compound  symmetry  case  theory  remark  result
BaMg3N4Ti  Cm, monoclinic  iridium substitutional on nitrogen (Ir_N)  ML-DFT-HSE06  further charges may be stable  charge-state transition level (0/-) referenced to the VBM 2.0 eV
B2MgO6Zr  R-3, rhombohedral  -  ML-DFT-r2SCAN  -  electronic dielectric permittivity εel (r2SCAN meta-GGA) 3.4
BaO5Si2  C2/c, monoclinic  iron substitutional on silicon (Fe_Si), in the growth that favours it most  ML-r2SCAN with HSE06 band edges  further charges may be stable  E_form (EF at midgap) 1.1 eV
GeO4Pb  Cmmm, orthorhombic  neutral lead vacancy (V_Pb), Pb-rich  ML-DFT-r2SCAN  -  formation energy 7.8 eV
LiUNbO6  P21/c  (011) surface  ML-DFT-r2SCAN  -  specific surface energy 0.6 J/m²
Nb3Ga–3C-SiC (100) interface  -  -  ML-r2SCAN with HSE06 band edges  this method failed a lab check  Schottky barrier Φn 0.4 eV
S4Tl2Zn  P212121, orthorhombic  -  ML-DFT-HSE06  -  optical permittivity ε_opt 7.2
La3CoAl3Ge2  P-62m  La and Co on each other's sites, charge: 0  ML-DFT-r2SCAN  -  total energy change on exchanging the positions of two nearby atoms 3.3 eV
Cr4S8TlV  Cm, monoclinic  -  ML-vdW-DF3-opt2  -  estimated Eg 0.0 eV
P-3m1 HfS2(0001) on I4/mmm TiGa3(001)  -  -  ML-r2SCAN+rVV10  this method failed a lab check  work of separation W_sep 1.0 J/m²
VNi2–InGaAs2 (001) interface  -  -  ML-r2SCAN with HSE06 band edges  this method failed a lab check  Schottky barrier Φn 0.0 eV
Ba2CaNpO6  P21/c, monoclinic  -  ML-DFT-r2SCAN  -  CBM effective mass 22 m_0
Ce10NiSb5  I422, tetragonal  neutral nickel vacancy (V_Ni), Ni-rich  ML-DFT-r2SCAN  -  formation energy 1.0 eV
interface between crystalline Re and a-HfO2, with 7 O/nm² at the interface  -  -  ML-DFT-r2SCAN  a learned potential made the glass  unrelaxed work of separation 1.8 J/m²
a-Zr0.7Si0.3O2/InGaAs2  -  -  ML-r2SCAN with hybrid band edges  a learned potential made the glass; this method failed a lab check  electron injection barrier 2.8 eV
TiC (100) (Fm-3m)/LiH (100) (Fm-3m) interface  -  -  ML-r2SCAN+rVV10 with HSE06 band edges  this method failed a lab check  Schottky barrier Φn 2.0 eV
Sb3Y5  Pnma, orthorhombic  -  ML-r2SCAN, quasi-harmonic to first order  -  r2SCAN-calculated average linear thermal expansivity at room temperature 12 ppm/K
C6H9ClCuBr2O4  P-1  -  ML-r2SCAN+rVV10  -  effective mass (holes) 11 m_0
ZnxMg1−xS (x = 0.625)/In0.625Al0.375As0.125P0.875 interface, pseudomorphic on GaAs(001)  -  -  ML-HSE06 + spin-orbit coupling  this method failed a lab check  CBM of the second layer relative to the first layer 0.0 eV
Cs8Ga27Sb19(01-15) slab  R3, rhombohedral  -  ML-DFT-r2SCAN  -  E_vac − E_VBM 3.6 eV
film of La4O4Se3 (100) (Amm2) on InGaO3 (0001) (P63/mmc)  -  -  ML-r2SCAN+rVV10  this method failed a lab check  work of separation W_sep 1.0 J/m²
BaGa6MnSn2Sr  P1, triclinic  -  ML-DFT-r2SCAN  -  K0 46 GPa
NiAl (110) on Y2O3 (110)  -  -  ML-r2SCAN+rVV10 with HSE06 band edges  -  Schottky barrier Φn 2.1 eV
amorphous Ge20Si8Te72  -  -  ML-r2SCAN+D3  a learned potential made the glass  energy of formation 0.1 eV atom⁻¹